## I4/mmm CaO2(001) on F-43m GaN(110)
ML-r2SCAN+rVV10 with HSE06 band edges results
valence offset (film less substrate): -0.84 eV

## Fm-3m LiI(100) on I41/amd TiO2(101)
ML-r2SCAN+rVV10 with HSE06 band edges results
valence offset (film less substrate): 2.44 eV